Surrogate-model predictions

With ML-estimated r2SCAN+rVV10, we obtain for Cu₃Sn(100) on PbI₂(0001) [4H polytype] (remark: this method failed a lab check: work of separation) a work of interfacial separation of 0.25 J m⁻².
Calculations on the Rh(111)/C-terminated W₂C(110) (ζ-Fe2N structure) interface with ML-estimated r2SCAN+rVV10 (remark: this method has passed no lab check, and failed one on pairs that react) yield a work of separation (WoS) of 4.03 J m⁻².
With ML-estimated r2SCAN+rVV10, we obtain for Pm-3m NdHg(110) on Fm-3m Al(100) a work of interfacial separation of 1.95 J m⁻².
With ML-estimated r2SCAN+rVV10, we obtain for TiO(201̄) on NiAl(110) a work of interfacial separation of 2.41 J m⁻².
Calculations on I41md NbP(101) on Fm-3m Ca(111) with ML-estimated r2SCAN+rVV10 yield a work of interfacial separation of 2.95 J m⁻².
With ML-estimated r2SCAN+rVV10, we obtain for AlP(111)A on SrMg₂As₂(0001) a work of interfacial separation of 1.17 J m⁻².
With ML-estimated r2SCAN+rVV10, we obtain for CaO(100) on KLaTe₂(0001) a work of interfacial separation of 0.24 J m⁻².
With ML-estimated r2SCAN+rVV10, we obtain for CaTi₂O₄(021) on MgF₂(101) (remark: this method failed a lab check: work of separation) a work of interfacial separation of 1.07 J m⁻².
With ML-estimated r2SCAN+rVV10, we obtain for Ti₃O(0001) on CaNb₂O₄(010) (remark: this method failed a lab check: work of separation) a work of interfacial separation of 1.55 J m⁻².
Calculations on NbO(110) on V₂AlC(0001) with ML-estimated r2SCAN+rVV10 yield a work of interfacial separation of 2.34 J m⁻².
With ML-estimated r2SCAN+rVV10, we obtain for WSi₂(101) on Cs₂GeF₆(110) (remark: this method failed a lab check: work of separation) a work of interfacial separation of 0.49 J m⁻².
Calculations on the Os(0001)/Si-terminated V₃Si(111) (A15 structure) interface with ML-estimated r2SCAN+rVV10 (remark: this method has passed no lab check, and failed one on pairs that react) yield a work of separation (WoS) of 4.77 J m⁻².
Calculations on ScNiBi(100) on Sr₃Ti₂O₇(001) with ML-estimated r2SCAN+rVV10 yield a work of interfacial separation of 0.96 J m⁻².
With ML-estimated r2SCAN+rVV10, we obtain for Pm-3m TbHg(110) on Pnma CoB(110) a work of interfacial separation of 3.37 J m⁻².
Calculations on P4/mbm YB4(100) on I4/mmm Y2BiO2(101) with ML-estimated r2SCAN+rVV10 yield a work of interfacial separation of 2.5 J m⁻².
Calculations on Sr₂TiO₄(001) on La₃TaO₇(100) with ML-estimated r2SCAN+rVV10 yield a work of interfacial separation of 0.91 J m⁻².